About these data: all values are estimated by a machine-learned model of the named method and are neither calculated nor measured. Some random noise has been added.

For reference, the estimated DFT (r2SCAN) dopant segregation energy for the Li_i defect at an interface site in the TaSi2 (CrSi2 type)/SiGe(110) stack (remark: an idealized interface) is -1.25 eV.
The estimated DFT (r2SCAN) data give the segregation energy per atom (most stable interface position minus a position inside the semiconductor) for the zirconium interstitial at the interface that SiGe(110) forms with Zn (remark: an idealized interface) as about -2.5 eV.
According to estimated hybrid DFT (HSE06), the total neutral-cluster binding energy for a complex of one vacancy and two N on adjoining lattice sites in diamond cubic silicon (Fd-3m, cubic) equals 5.0 eV.
Density functional theory with estimated DFT (r2SCAN) puts the bulk-to-interface segregation energy for a single niobium interstitial where Mo8P5 meets Si(111) (remark: an idealized interface) at -2.4 eV.
In this work, the relaxed work of separation (cost per unit area of detaching the film, with the impurity on the more favourable face) for the Cu(001)/HfO2(-111) (baddeleyite type) boundary decorated with 1.0e15 atoms/cm² of boron (remark: this method failed a lab check: a work of adhesion's change between two substrates) at the estimated r2SCAN+rVV10 level is 1.41 J/m^2.
The entry for Ir(001) on rhombohedral perovskite-structured LaAlO3(11-20) with fluorine at 10.7 atoms per nm² where the two meet (remark: not checked against measurements) records the estimated DFT (r2SCAN) work of separation (relaxed, with the impurity staying on whichever surface gives the lower energy) as about 1.86 J/m^2.
Property: pairing energy (neutral pair from neutral constituents, > 0 is attractive); system: substitutional Cu on the Mg site complexed with Fe at an interstitial site in MgO (magnesium oxide) (Fm-3m, no. 225); estimated hybrid DFT (HSE06) value: 5.9 eV.
Within estimated hybrid DFT (HSE06), the interstitial detachment energy (cost of moving the added interstitial far from the cluster, all species neutral) for the defect in Si (elemental silicon) made by adding vanadium at an interstitial site to a complex of one vacancy and two B on adjoining lattice sites comes to 4.0 eV.
In estimated hybrid DFT (HSE06), the interstitial trapping energy (energy before capture minus energy after, neutral charge states throughout) associated with a dopant-vacancy complex of composition In3V in diamond-cubic Ge (Fd-3m) with sodium at an interstitial site attached is 1.0 eV.
Our estimated r2SCAN+rVV10 estimate of the relaxed separation work (lower of the values for leaving the impurity on the film or on the substrate) for a film of Ir(001) on rock salt-structured NaF(001) with 0.85 ML of aluminum at the interface (remark: this method failed a lab check: a work of adhesion's change between two substrates) is about 0.42 J/m^2.
Entry for a pair made of a Ge vacancy and Ag at an interstitial site in α-quartz GeO2: estimated hybrid DFT (HSE06) pairing energy (neutral pair from neutral constituents, isolated defects minus complex) = about 6.3 eV.
Using estimated hybrid DFT (HSE06), we find that the pairing energy (positive means attraction) for neutral defects for the complex formed by a W-site vacancy and a S interstitial in tungstenite (tungsten disulphide) (P63/mmc, #194) is about 2.8 eV.
Note on the (Zn_Ga + As_O) complex in monoclinic gallium sesquioxide: pairing energy for neutral pair from neutral constituents (isolated defects minus complex) with estimated hybrid DFT (HSE06) is 1.0 eV.
[estimated DFT (r2SCAN)] The relaxed adhesion energy (work per area to split the interface, minimized over which surface keeps the impurity) for the In(101)/B-terminated aluminium diboride-structured MgB2(0001) boundary decorated with an amount of fluorine equivalent to 0.38 ML (remark: not checked against measurements) is about 1.41 J/m^2.
Applied to the H-Pd pair (H_{i}–Pd_{i}) in cubic ZnTe, estimated hybrid DFT (HSE06) gives the pair binding energy (neutral pair from neutral constituents, energy cost of separating the pair) as 1.5 eV.
